ML-r²SCAN+rVV10 gives amorphous As18Zr14Te68 (remark: a learned potential made the glass) a ρ of 5.4 g cm⁻³.

ML-r²SCAN+rVV10 gives glassy Si0.59Ge0.41O2 (remark: a learned potential made the glass) a ρ of 2.8 g cm⁻³.

ML-r²SCAN+rVV10 predicts that amorphous Ni66Ti34 oxide (remark: a learned potential made the glass) has a ρ of 4.9 g cm⁻³.

ML-r²SCAN+rVV10 predicts that glassy Ge0.15Si0.29S0.56 (remark: a learned potential made the glass) has a ρ of 2.3 g cm⁻³.

ML-r²SCAN+rVV10 predicts that melt-quenched amorphous Pb0.73Si0.14Sb0.13 (remark: a learned potential made the glass) has a ρ of 7.6 g cm⁻³.

ML-r²SCAN+rVV10 gives glassy Ta0.36Al0.34Lu0.3O1.86 (remark: a learned potential made the glass) a ρ of 7.1 g cm⁻³.

ML-r²SCAN+rVV10 predicts that amorphous Lu33Hf32B22Sr13 oxide (remark: a learned potential made the glass) has a ρ of 7.4 g cm⁻³.

ML-r²SCAN predicts that melt-quenched amorphous Ni0.64Sc0.36 (remark: a learned potential made the glass) has a ρ of 6.3 g cm⁻³.